the AlxGa1−xAs (x = 0.75)–In0.375Ga0.625As0.75P0.25 heterointerface grown on GaAs(001) was studied in ML-HSE06+SOC (remark: this method failed a lab check), where its hole barrier from the first layer into the second equals -0.44 eV. the GaAs–Si1−xSnx (x = 0.125) heterointerface grown on Si0.5Ge0.5(001) was studied in ML-HSE06+SOC (remark: this method failed a lab check), where its hole barrier from the first layer into the second equals -0.01 eV. the InAs1−xPx (x = 0.3125)–InxAl1−xAs (x = 0.875) heterointerface grown on In0.0625Ga0.9375Sb(001) was studied in ML-HSE06+SOC (remark: this method failed a lab check), where its hole barrier from the first layer into the second equals -0.04 eV. the AlxGa1−xAs (x = 0.5)–ZnSe1−xTex (x = 0.3125) heterointerface grown on GaAs(001) was studied in ML-HSE06+SOC (remark: this method failed a lab check), where its hole barrier from the first layer into the second equals 0.11 eV. Within ML-HSE06+SOC, the AlxGa1−xSb (x = 0.1875)–AlxGa1−xSb (x = 0.8125) heterointerface grown on InP(001) (remark: this method failed a lab check) is found to have a hole barrier from the first layer into the second of 0.29 eV. Within ML-HSE06+SOC, In0.75Al0.25P/AlAs0.25Sb0.75 on In0.25Al0.75As(001) (remark: this method failed a lab check) is found to have a hole barrier from the first layer into the second of -0.98 eV. Within ML-HSE06+SOC, the CdxMg1−xS (x = 0.4375)–Al0.375Ga0.625As0.25P0.75 heterointerface grown on GaAs(001) (remark: this method failed a lab check) is found to have a hole barrier from the first layer into the second of -1.61 eV. Zn0.4375Cd0.5625Se0.625Te0.375/AlAs0.125Sb0.875 on InAs0.3125P0.6875(001) was studied in ML-HSE06+SOC (remark: this method failed a lab check), where its hole barrier from the first layer into the second equals -0.74 eV. Within ML-HSE06+SOC, the GaAs1−xPx (x = 0.125)–Hg0.3125Zn0.5Mg0.1875S0.5625Te0.4375 heterointerface grown on InP(110) (remark: this method failed a lab check) is found to have a hole barrier from the first layer into the second of 0.55 eV. Within ML-HSE06+SOC, the Si1−xGex (x = 0.09375)–Si1−xGex (x = 0.65625) heterointerface grown on Ge(110) (remark: this method failed a lab check) is found to have a hole barrier from the first layer into the second of -0.29 eV. the In0.375Al0.0625Ga0.5625As0.25P0.75–Zn0.25Mg0.75S0.875Te0.125 heterointerface grown on In0.125Ga0.875P(110) was studied in ML-HSE06+SOC (remark: this method failed a lab check), where its hole barrier from the first layer into the second equals 1.22 eV. the GaAs1−xSbx (x = 0.3125)–MgSe heterointerface grown on ZnTe(001) was studied in ML-HSE06+SOC (remark: this method failed a lab check), where its hole barrier from the first layer into the second equals 2.13 eV. Within ML-HSE06+SOC, the HgxCd1−xSe (x = 0.5)–Zn0.375Cd0.625S0.4375Se0.5625 heterointerface grown on GaSb(001) (remark: this method failed a lab check) is found to have a hole barrier from the first layer into the second of 0.28 eV. Within ML-HSE06+SOC, the HgxMg1−xS (x = 0.125)–GaAs heterointerface grown on In0.375Ga0.625As(001) (remark: this method failed a lab check) is found to have a hole barrier from the first layer into the second of -1.98 eV. the InAs1−xSbx (x = 0.0625)–InxGa1−xAs (x = 0.375) heterointerface grown on InAs(001) was studied in ML-HSE06+SOC (remark: this method failed a lab check), where its hole barrier from the first layer into the second equals -0.13 eV. Within ML-HSE06+SOC, the GaAs–GaAs1−xPx (x = 0.6875) heterointerface grown on GaP(001) (remark: this method failed a lab check) is found to have a hole barrier from the first layer into the second of 0.45 eV.